Estimated by a model fitted to DFT

Q: What does ML-estimated HSE give for an oxygen–potassium defect pair (O_{i}–K_{In}) in bixbyite indium oxide in Ia-3, cubic (remark: shallow levels aren't counted)?
A: The acceptor ionization energy (-/0) is 1.54 eV.